Estimates, from a fitted model

Columns: ML-estimated Debye temperature Θ_D [K]; ML-estimated thermal conductivity [W/(m K)]
Re₂PrGeC: 297 11.5
La3Pt2B2N3: 290 10.7
Pb0.9Sn0.07Se0.93Te0.1: 173 0.93
ZrKO₂ [R3̄m, #166]: 462 27.2
AlGa: 324 95
FePbF₄: 278 1.22
B₂Cr₀.₂Ir₄.₈S₂.₁₅: 276 5.7
TaSrSe₃: 168 3.25
Cr2.1Re0.9Ge7: 420 4.32
VCrTaNb: 310 26.7
LaO₂: 412 6.0
VGeRu₂: 441 10.8
Sn₂Al₄IrBi: 259 17.3
TbRu2Zn2: 264 22.9
YGeAg: 336 2.44
Au₃Bi₄La₃ [I4̄3d, #220]: 194 1.25